Estimates, from a fitted model

compound | ML-estimated thermal conductivity [W/(m K)]
HgSc2S4 | 2.05
K6PS5Cl | 0.78
Ag3VS4 | 0.82
calcium gallium antimonide (Ca<sub>5</sub>Ga<sub>2</sub>Sb<sub>6</sub>) | 1.38
potassium titanium iron oxide (K<sub>0.71</sub>Ti<sub>3.29</sub>Fe<sub>0.88</sub>O<sub>8</sub>) | 2.40
NbCu<sub>3</sub>S<sub>3.64</sub>Se<sub>0.36</sub> | 3.04
La3Co4Sn12.35Ge0.65 | 9.4
intermetallic La<sub>2</sub>Ni<sub>1.9</sub>Pd<sub>0.1</sub>In | 12.3
Zn<sub>9</sub>Ge<sub>3</sub>P<sub>10</sub> | 3.97
Sc<sub>2</sub>Cl<sub>4</sub>O<sub>9</sub> | 2.27
Sc0.8Lu1.2Si2O7 | 5.8
Ca4LaB3S10 | 1.21
Ge<sub>4</sub>P<sub>6</sub>Sr<sub>3</sub> | 4.43
zinc beryllium selenide (Zn<sub>0.7</sub>Be<sub>0.3</sub>Se) | 5.3
CrHoO<sub>4</sub>F | 3.12
magnesium thulium molybdenum oxide (Mg<sub>0.88</sub>Tm<sub>0.001</sub>Mo<sub>1.119</sub>O<sub>4</sub>) | 3.08